## amorphous 71ZnO·23.2Ga2O3·5.8B2O3
ML-r²SCAN with HSE06's shift results
remark: a learned potential made the glass; this method failed a lab check
predicted E_g (Tauc): 2.89 eV

## Ca1 Mg1 Rh1 (space group Pnma)
ML-r²SCAN results
intraband plasma frequency: 3.68 eV

## Ba3 Cr2 O8 (space group Cmmm)
ML-HSE results
high-frequency relative permittivity: 3.68

## Y3Ga5O12 garnet, vanadium at the Y position
ML-DD-RSH-CAM results
remark: further charges may be stable
acceptor ionization energy (0/-): 4.66 eV

## Hf2 K1 Nb2 O12 Ra3 (space group P-4m2)
ML-r²SCAN+rVV10 results
shear modulus μ: 110 GPa

## Ba7 F1 La16 Zn8 (space group P63/mmc), (0001)-oriented surface
ML-r²SCAN results
energy of adsorption of H2O (r²SCAN meta-GGA): -0.81 eV

## Cl2 O5 Ra3 Tm2 (space group I4/mmm)
ML-r²SCAN results
high-frequency relative permittivity: 3.71

## Mo3Si/AlN(000-1) metal-semiconductor junction
ML-r²SCAN results
interfacial energy σ: 2.62 J/m²

## As2 Ba1 Ca2 (space group P-3m1)
ML-r²SCAN+rVV10 results
ΔE_f: -1.42 eV per atom

## Ag3 Ga2 I13 Pb3 Sr1 (space group Cmc21)
ML-r²SCAN+rVV10 results
bulk modulus K: 17.3 GPa

## Al1 Y1 Zr2 (space group P4/mmm), (100)-oriented surface
ML-r²SCAN+rVV10 results
surface energy γ: 1.67 J/m²

## Tl2PtCl6(111)/FeSe2(101) interface
ML-r²SCAN+rVV10 results
remark: this method failed a lab check
work of separation: 0.40 J/m²

## amorphous Si58Sc38Y4 oxynitride with 6% N
ML-r²SCAN results
remark: a learned potential made the glass
predicted bandgap with tail states: 3.80 eV

## Ge0.59375Si0.40625/Ge0.1875Si0.8125 heterostructure grown on GaAs(110)
ML-HSE06 + SOC results
remark: this method failed a lab check
electron barrier from Si0.40625Ge0.59375 into Si0.8125Ge0.1875: -0.26 eV

## Ba1 Ca1 Co1 F6 (space group C2/c), (112)-oriented surface, from the bulk band edges
ML-HSE results
E_vac − E_VBM: 6.71 eV

## Hf2 N1 (space group I41/amd), (110)-oriented surface
an ML model of the study of adsorption in HSE06+D4 (starting from r²SCAN+rVV10's structures) results
oxygen adsorption energy E_ads at the HSE06-D4 level: -3.24 eV